Learned estimates of DFT results for materials that may not exist (not simulated directly).

ML-HSE06 run on InGe4C4N [Pmc21] finished: predicted band gap Eg = 1.9 eV
ML-r²SCAN with HSE06 band edges run on SiS2 [I-42d], S-site Cl (remark: further charges may be stable) finished: ε(+/0) − Ev = 2.6 eV
ML-r2SCAN run on Ta3NbMn8 [R3] finished: ωp = 1.5 eV
an ML model of a dielectric-dependent hybrid + SOC run on β-Al0.75Ga1.25O3/β-Al1.25In0.5Ga0.25O3 on β-Ga2O3(−201) (remark: this method failed a lab check) finished: conduction band offset Ec(β-Al1.25In0.5Ga0.25O3) − Ec(β-Al0.75Ga1.25O3) = 0.1 eV
ML-r2SCAN run on TiFeO4 [Cmmm] finished: modulus of rigidity (G) = 105 GPa
ML-r²SCAN+rVV10 run on SiAs [Pnma], temperature: 300 finished: direction-averaged phonon thermal conductivity of the isotopically pure crystal at 300 K from the Boltzmann transport equation with r2SCAN = 28 W m-1 K-1
ML-r2SCAN run on TbFeSn2 [P21/m] finished: compression modulus = 73 GPa
ML-r²SCAN+rVV10 run on amorphous Ge22As28Te50 (remark: a learned potential made the glass) finished: E-modulus = 22 GPa